hexagonal lanthanum bromide in P63/m by ML-r2SCAN and r2SCAN+rVV10 → electronic permittivity 4.1
amorphous La62Si30Co8 oxide by ML-r2SCAN (remark: a learned potential made the glass) → static dielectric constant 18